These calculated values have been blurred a little, so none is exact.

For a system consisting of In on Hf's site next to interstitial H in monoclinic HfO2 (P21/c), the approximate PBE0 (0/2−) level relative to the valence band maximum is 4.76 eV.
Approximate PBE0 predicts the (+/0) level relative to the valence band maximum for the Mg-S pair (Mg_B–S_N) in zinc blende BN to be 1.0 eV.
Approximate PBE0 predicts the (3+/2+) level relative to the valence band maximum for the Zr-vacancy pair (Zr_Y–V_O) in C-type Y2O3 to be about 3.3 eV.
Modelling C on O's site next to Si on Hf's site in HfZrO4 (Pc, an ordered alloy) (remark: the host may rearrange around C_O–Si_Hf(+6); C_O–Si_Hf(+6) may not be converged) with approximate HSE06, one finds that the (6+/4+) level relative to the valence band maximum is 2.33 eV.
Result for an oxygen divacancy (V_O–V_O) in theta-Al2O3, approximate PBE0 level, (2+/0) level relative to the valence band maximum: 3.79 eV.
As for a N atom occupying an O lattice site in MgO (Fm-3m) (remark: N_O(+4) may not be converged), the (4+/3+) level relative to the valence band maximum with approximate PBE0 comes out at about 0.6 eV.
With approximate r²SCAN, the (2+/+) level relative to the valence band maximum for Se on Si's site in diamond cubic Si (Fd-3m) is about -0.21 eV.
The approximate r²SCAN (−/2−) level relative to the valence band maximum for O on F's site next to a vacancy of Ca in CaF2 (Fm-3m) (remark: the host may rearrange around O_F–v_Ca(-1); O_F–v_Ca can rearrange into a lower defect) is 2.47 eV.
